Formula & Symmetry & Case & Theory & Result \\
\hline
Sc6Ge2C & Fm-3m & - & ML-r²SCAN & wavelength (dip in reflectance) 538 nm \\
Ho2NiGe6 & Cmmm & (001) surface & ML-r²SCAN & tensile surface stress averaged over directions 0.95 N/m \\